Rough figures, taken from calculations and perturbed at random

At the approximate r2SCAN level, Mo on interstitial sites [+2] in HfO2 (polar orthorhombic) (remark: If the spin changes on the way, to 2 unpaired electrons, the barrier in r2SCAN could be as low as 2.79 eV; If the spin changes on the way, to 2 unpaired electrons, the barrier in HSE06 could be as low as 2.98 eV) shows a kinetic barrier to long-range diffusion (along [1 0 0]) of 3.52 eV.